Estimated by a model fitted to DFT

{"formula": "film of cubic LaSn₃(110) on tetragonal Nb₃Si(100)", "xc": "ML-estimated r2SCAN+rVV10", "interfacial work of separation [J/m²]": 2.7}
{"formula": "film of tetragonal Pd₄Se(110) on rhombohedral LaCuO₃(112̄0)", "xc": "ML-estimated r2SCAN+rVV10", "interfacial work of separation [J/m²]": 2.3}